Machine-learning estimates, not calculations

When a cubic Rb<sub>2</sub>O(111)/tetragonal NdOBr(001) stack is calculated with estimated r²SCAN+rVV10, the W<sub>sep</sub> is 0.3 J/m^2.
We ran estimated r²SCAN+rVV10 on a hexagonal Mg(0001)/cubic Pd<sub>3</sub>Sn(100) stack and found that its W<sub>sep</sub> is 3.4 J/m^2.
When a cubic AuZn(110)/hexagonal BN(0001) stack is calculated with estimated r²SCAN+rVV10 (remark: this method failed a lab check: work of separation), the W<sub>sep</sub> is 0.5 J/m^2.
When a Pd(111)/B-terminated NbB<sub>2</sub>(0001) (aluminium diboride structure) stack is calculated with estimated r²SCAN+rVV10 (remark: this method has passed no lab check, and failed one on pairs that react), the W<sub>sep</sub> is 4.2 J/m^2.
We ran estimated r²SCAN+rVV10 on a trigonal CaMg<sub>2</sub>N<sub>2</sub>(10-11)/orthorhombic MgB<sub>4</sub>(001) stack and found that its W<sub>sep</sub> is 2.1 J/m^2.
We ran estimated r²SCAN+rVV10 on Pm-3m RbCaF3(110) on Fm-3m BaS(100) and found that its W<sub>sep</sub> is 0.5 J/m^2.
We ran estimated r²SCAN+rVV10 on P4/mbm Ta3B2(110) on Pnnm CaBr2(010) (remark: this method failed a lab check: work of separation) and found that its W<sub>sep</sub> is 0.9 J/m^2.
When a cubic ScPt<sub>3</sub>(110)/cubic CaS(100) stack is calculated with estimated r²SCAN+rVV10 (remark: this method failed a lab check: work of separation), the W<sub>sep</sub> is 1.5 J/m^2.
We ran estimated r²SCAN+rVV10 on Fm-3m Al(110) on P42/mnm CoGa3(100) and found that its W<sub>sep</sub> is 2.2 J/m^2.
We ran estimated r²SCAN+rVV10 on a cubic Laves phase MgCu<sub>2</sub>(100)/rhombohedral Fe<sub>2</sub>O<sub>3</sub>(10-11) stack (remark: this method failed a lab check: work of separation) and found that its W<sub>sep</sub> is 2.7 J/m^2.
When a trigonal CaZn<sub>2</sub>As<sub>2</sub>(10-11)/orthorhombic MgSiN<sub>2</sub>(100) stack is calculated with estimated r²SCAN+rVV10, the W<sub>sep</sub> is 1.1 J/m^2.
When P42/mnm TiO2(100) on Fm-3m Xe(100) is calculated with estimated r²SCAN+rVV10, the W<sub>sep</sub> is 0.1 J/m^2.
When a hexagonal V<sub>2</sub>AlC(0001)/hexagonal Mo<sub>2</sub>GaC(0001) stack is calculated with estimated r²SCAN+rVV10, the W<sub>sep</sub> is 5.9 J/m^2.
We ran estimated r²SCAN+rVV10 on an ε-Ni<sub>3</sub>N(0001)/cubic ScB<sub>12</sub>(111) stack and found that its W<sub>sep</sub> is 5.5 J/m^2.
We ran estimated r²SCAN+rVV10 on a hexagonal MoN(10-10)/cubic LaPd<sub>3</sub>(110) stack and found that its W<sub>sep</sub> is 2.9 J/m^2.
We ran estimated r²SCAN+rVV10 on a body-centered cubic W(110)/orthorhombic CrB(010) stack and found that its W<sub>sep</sub> is 5.7 J/m^2.
We ran estimated r²SCAN+rVV10 on Fm-3m Li3Sb(111) on Fm-3m K2S(111) and found that its W<sub>sep</sub> is 0.5 J/m^2.
We ran estimated r²SCAN+rVV10 on a tetragonal BaSrTi<sub>2</sub>O<sub>6</sub>(110) [perovskite (100)]/cubic Cu<sub>3</sub>NbS<sub>4</sub>(100) stack and found that its W<sub>sep</sub> is 1 J/m^2.
We ran estimated r²SCAN+rVV10 on a body-centered cubic Mo(110)/cubic GaN(110) stack (remark: this method failed a lab check: work of separation) and found that its W<sub>sep</sub> is 3.4 J/m^2.
When a rhombohedral Ni<sub>3</sub>C(10-14)/D0a Cu<sub>3</sub>Al(100) stack is calculated with estimated r²SCAN+rVV10, the W<sub>sep</sub> is 3.6 J/m^2.
We ran estimated r²SCAN+rVV10 on P-6m2 ZrTe(11-20) on Pm-3m Ba3SnO(111) and found that its W<sub>sep</sub> is 1.7 J/m^2.
We ran estimated r²SCAN+rVV10 on Fm-3m Ac(100) on P-3m1 Sm2O2S(0001) (remark: this method failed a lab check: work of separation) and found that its W<sub>sep</sub> is 1.7 J/m^2.
We ran estimated r²SCAN+rVV10 on Im-3m Li(100) on I4/mcm Ta2Ni(101) and found that its W<sub>sep</sub> is 2.6 J/m^2.
We ran estimated r²SCAN+rVV10 on a L12 Ni<sub>3</sub>Si(110)/orthorhombic TiGe<sub>2</sub>(010) stack and found that its W<sub>sep</sub> is 3.7 J/m^2.